Values estimated by a neural network for materials that may not exist:

ML-HSE06 hybrid DFT run on potassium fluoroborate (001) surface in Pnma, from the bulk band edges finished: VBM depth below vacuum = 10.59 eV
ML-HSE06 hybrid DFT run on SrLaMgSbO6 (10-1) surface in P21, from the bulk band edges finished: VBM depth below vacuum = 7.35 eV
ML-r2SCAN meta-GGA run on lutetium gallium oxide (LuGaO3) in Pnma, (001)-oriented surface, from the bulk band edges finished: VBM depth below vacuum = 6.24 eV
ML-r2SCAN+rVV10 run on thallium terbium selenide (TlTbSe2) in R-3m, (10-110)-oriented surface, from the bulk band edges (remark: 4f levels left out) finished: VBM depth below vacuum = 4.41 eV
ML-r2SCAN+U run on cobalt tin oxide (CoSn2O5) in Cmcm, (100)-oriented surface, from the bulk band edges finished: VBM depth below vacuum = 5.95 eV
ML-HSE06 hybrid DFT run on Ba4SrSn5O15 in R-3m, (0001) surface, from the bulk band edges finished: VBM depth below vacuum = 5.61 eV
ML-r2SCAN+U run on BaZnMn(PO4)2 (-111) surface in P-1, from the bulk band edges finished: VBM depth below vacuum = 6.17 eV
ML-r2SCAN+U run on vanadium cobalt oxide (VCo2O5) in R-3m, (01-12)-oriented surface, from the bulk band edges finished: VBM depth below vacuum = 6.26 eV
ML-HSE06 hybrid DFT run on PbF2 in P42/mnm, (110) surface, from the bulk band edges finished: VBM depth below vacuum = 7.27 eV
ML-HSE06 hybrid DFT run on SrSb2F8 in Pmmm, (013) surface, from the bulk band edges finished: VBM depth below vacuum = 7.78 eV
ML-r2SCAN meta-GGA run on Cd3Te2Se (010) surface in Cc, from the bulk band edges finished: VBM depth below vacuum = 5.65 eV
ML-r2SCAN+rVV10 run on lithium yttrium zinc arsenide (LiYZnAs2) in P3m1, (01-11)-oriented surface, from the bulk band edges finished: VBM depth below vacuum = 3.86 eV
ML-r2SCAN meta-GGA run on cesium technetium fluoride (Cs2TcF6) in P-3m1, (01-11)-oriented surface, from the bulk band edges finished: VBM depth below vacuum = 6.27 eV
ML-r2SCAN meta-GGA run on aluminum rhodium chloride (AlRhCl6) in R-3, (01-12)-oriented surface, from the bulk band edges finished: VBM depth below vacuum = 7.79 eV
ML-r2SCAN meta-GGA run on ScNiSb in F-43m, (100) surface, from the bulk band edges finished: VBM depth below vacuum = 3.72 eV
ML-r2SCAN meta-GGA run on Cu3(AsO4)2 in P-1, (011) surface, from the bulk band edges finished: VBM depth below vacuum = 6.90 eV
ML-HSE06 hybrid DFT run on barium zinc phosphide (BaZn2P2) in P-3m1, (0001)-oriented surface, from the bulk band edges finished: VBM depth below vacuum = 4.80 eV
ML-HSE06 hybrid DFT run on yttrium fluoroselenide (101) surface in P4/nmm, from the bulk band edges finished: VBM depth below vacuum = 6.29 eV
ML-HSE06 hybrid DFT run on PtAu2F6 in P21/c, (110) surface, from the bulk band edges finished: VBM depth below vacuum = 8.09 eV
ML-HSE06 hybrid DFT run on Gd2Ge2O7 in C2/m, (201) surface, from the bulk band edges finished: VBM depth below vacuum = 8.03 eV
ML-HSE06 hybrid DFT run on titanium tungsten oxide (TiW2O8) in P213, (100)-oriented surface, from the bulk band edges finished: VBM depth below vacuum = 10.12 eV
ML-HSE06 hybrid DFT run on sodium indium fluoride (NaInF4) in Cmcm, (010)-oriented surface, from the bulk band edges finished: VBM depth below vacuum = 9.80 eV
ML-r2SCAN meta-GGA run on actinium gallium fluoride (AcGaF6) in R-3m, (0001)-oriented surface, from the bulk band edges finished: VBM depth below vacuum = 9.39 eV
ML-r2SCAN meta-GGA run on BaY2Si2O7Cl2 (01-12) surface in R3m, from the bulk band edges finished: VBM depth below vacuum = 6.95 eV